Output of a DFT surrogate for known or invented materials:

NbReSe (niobium rhenium selenide) (space group P-62m) by ML-r2SCAN → theoretical density 11 g/cm3
Rb2Al2Si3O10 (space group Fdd2), absolute temperature 300 K by ML-r2SCAN → volumetric specific heat at constant volume 1.8 MJ/(m³ K)
SrAu2Si2 (strontium gold silicide) (space group P-31m) by ML-r2SCAN (remark: probably metallic, and in good metals electrons carry most of the heat) → minimum lattice thermal conductivity 0.59 W/(m·K)
GaTi2Se2 (gallium titanium selenide) (space group P42/mnm) by ML-r2SCAN → Poisson coefficient 0.24
Sr5Si3Al2 (space group I213) by ML-r2SCAN → L* value 72
Sc4HfCu5 (space group P4/mmm) by ML-r2SCAN → ε′(633 nm) -3
Al4N3Bi (space group I-42m), at 300 K by ML-r2SCAN+rVV10 → four-phonon scattering as a percentage of all scattering of heat-carrying phonons 4.2
KGaVF6 (potassium gallium vanadium fluoride) (space group P312) by ML-r2SCAN+U and HSE06 → hydrostatic charge coefficient dh (absolute value) 0.0 pC/N
4H-type SiC(10−10)/Ag(001) interface by ML-r2SCAN+rVV10 → film–substrate separation 1.8 angstrom
Ca4Zr3TiGa3CN2 (space group P1) by ML-r2SCAN → average speed of sound 3.9 km s⁻¹
TeSr3Pt (space group Pm-3m) by ML-r2SCAN → mean imaginary part of the interband dielectric function from 800 to 2500 nm 11
MgAl8VZn6Au8 (space group P1) by ML-r2SCAN → minimum unscreened plasma energy over polarizations 3.2 eV
Ba3Ga10TiO20 (space group C2/m) by ML-r2SCAN shifted to the HSE06 gap → V-number 40
Na7Si2PO10 (space group P-1), absolute temperature 300 K by ML-r2SCAN → volumetric specific heat at constant volume 2.5 MJ/(m³ K)
Y8Np11O46 (yttrium neptunium oxide) (space group P2) by ML-r2SCAN+U → net magnetization 0.04 μB per atom
Ta2ZnSiRh2 (space group Cmce) by ML-r2SCAN → reflectivity (450 nm) 54 %
KAmO2(CO3) (space group P63/mmc) by ML-r2SCAN shifted to the HSE06 gap → n∞ 1.7
Zr4Sc5Ti2B4Ru5 (space group R3m) by ML-r2SCAN → reflectivity (650 nm) 53 %
ScOBr (space group Pmmn) by ML-r2SCAN+rVV10 → vibrational Helmholtz free energy at 1000 K -306 meV atom⁻¹
CaYSb3 (calcium yttrium antimonide) (space group R-3m) by ML-r2SCAN+rVV10 → longitudinal sound velocity 3.8 km s⁻¹
Rh2Ge3Te3 (space group Cm), at 300 K by ML-r2SCAN → phonon frequency below which 90% of the heat is carried 103 1/cm
Mn2Zn5Ir2 intermetallic (space group P-1) by ML-r2SCAN → minimum plasma frequency 2.3 eV
Ca2GePtF8 (space group Amm2), Ge on F's site, in the growth that favours it most by ML-r2SCAN with HSE06 band edges (remark: further charges may be stable) → E_f(q = +1, EF = E_VBM) 3.3 eV
Zr6NbZn5 (space group Immm) by ML-r2SCAN → resistivity–mean free path product along the best axis 18 ×10⁻¹⁶ Ω m²